According to ML-r²SCAN+rVV10, trigonal HfTe2(0001) on a cubic TiC(100) substrate has a work function difference (HfTe2 minus TiC) of 0.21 eV.

According to ML-DFT-r2SCAN, Y3NiGa3Bi2 (P-62m) has a Fermi-level DOS including spin-orbit effects of 0.469 per eV per atom.

According to ML-r²SCAN+rVV10, Ag2CdSiTeSe3 (Cm) has a Debye-averaged speed of sound of 1.74 km/s.

According to ML-r²SCAN+U+rVV10, Tl4YI6 (#66) has an estimated direct-gap volume deformation potential a_V of 1.93 eV.

According to ML-DFT-r2SCAN, Mg3HgO4 (Pmn21) (at 300 K) has a median group velocity of heat-carrying phonons of 2.39 km/s.

According to ML-DFT-r2SCAN, Au7As3O18 (#12) has a frequency ω of the strongest infrared-active mode of 638 1/cm.

According to ML-r²SCAN with HSE06 band edges, a Zr dopant on a La site in Ba2LaAg5S6 (#12) (under the most favorable growth conditions for the defect) (remark: further charges may be stable) has a formation energy at the VBM for charge state 0 of 1.48 eV.

At the ML-DFT-r2SCAN level, YTi2Co3 (#123) shows a Debye temperature T_D of 444 K.

According to ML-DFT-r2SCAN, Zr2Ge3Bi (#63) has a volumetric mass density of 8.31 g cm⁻³.

At the ML-DFT-r2SCAN level, CaZr2O3 (#71) shows a bulk modulus B of 163 GPa.

At the ML-r²SCAN+rVV10 level, CaTeBi2 (R-3m) shows a lowest bulk plasmon energy of 11.7 eV.

At the ML-DFT-r2SCAN level, ScRuAl2 (#63) shows a R(550 nm) of 51.2 %.

At the ML-r²SCAN+U shifted to the HSE06 gap level, CoAl4B2Te10 (#14) shows a limiting efficiency of a 0.5-micrometre-thick solar cell based on the direct absorption spectrum of 23.2 %.

According to ML-DFT-r2SCAN, K5AgP2 (#194) has an electron m* (∥ c) of 0.242 m_e.

According to ML-DFT-r2SCAN, Y3Ir2PdZn3 (P-62m) has a CIE L* of 79.3.

According to ML-DFT-r2SCAN, BaCa2Ir (Cmcm) has a bandwidth of hyperbolic dispersion of 0.000 eV.

At the ML-r²SCAN+rVV10 level, Rb2Ge2O3 (#62) (T = 300 K) shows a coherence contribution to lattice thermal conductivity in percent of 15.8.

According to ML-DFT-r2SCAN, Sc9Al3Zn5AgGe3 (I-42m) has an imaginary part of the dielectric constant due to interband transitions at 0.75 eV of 38.9.

At the ML-DFT-r2SCAN level, AlCuZn11 (#12) shows a DOS at the Fermi level of 0.242 per eV per atom.

At the ML-r²SCAN+U level, TiZnFe2Ag2F13 (#74) shows an electron m* (∥ c) of 31 m_e.

According to ML-DFT-r2SCAN, HfMgN (Pmn21) has a ΔE_f with SOC of -1.06 eV/atom.

According to ML-DFT-r2SCAN, the BaGa2O(AlO3)2 (10-14) surface (#155) has an occupied surface-state energy relative to the VBM of 0.82 eV.

According to ML-r²SCAN+rVV10, MnVSe3F (#8) has a volumetric mass density of 5.18 g cm⁻³.

At the ML-r²SCAN+rVV10 level, Ca2Mg2As3 (#12) (T = 300 K) shows a frequency ω at which the normalized cumulative κ_L reaches 50% of 53.9 1/cm.

At the ML-r²SCAN+rVV10 level, Pm-3m AuZn(110) on I-4 ZnGa2Se4(001) shows a potential step due to the interface dipole of -0.08 eV.

According to ML-r²SCAN+U shifted to the HSE06 gap, Ce2Te4O11 (#15) has a birefringence at a wavelength of 589 nm of 0.139.

According to ML-DFT-r2SCAN, SrAu4Co8Ge (#99) has an E_coh of 4.12 eV/atom.

According to ML-DFT-r2SCAN, GaCo3Ni3Ge2 (P63/mmc) has a longitudinal wave speed c_L of 5.45 km/s.

According to ML-DFT-r2SCAN, NbPd8Rh2 (#162) has a C44 of 73.5 GPa.

According to ML-DFT-r2SCAN, Zr2CoMg3 (#194) has a 700–1350 nm absorption cross section per volume of a sphere in water in the small-particle limit of 4.87 μm²/μm³.

According to ML-r²SCAN+rVV10, Cd2SnCl6 (#162) has a splitting of the top two valence bands of 1.533 eV.

At the ML-DFT-r2SCAN level, Sr2AsAlS5 (#36) (T = 300 K) shows a frequency ω at which the normalized cumulative κ_L reaches 90% of 185 1/cm.